Calculated results with some random noise added

{"compound": "θ-Al₂O₃", "system": "Mg hopping between interstitial positions, +2 charge state", "method": "approximate DFT-r2SCAN", "migration energy (E_m) parallel to [0 1 0] [eV]": 0.33}
{"compound": "beta-Si₃N₄", "system": "Si on the N site complexed with Ti on the Si site (SiN–TiSi)", "method": "approximate DFT-HSE06", "transition level (0/2-) below E_c [eV]": 2.4}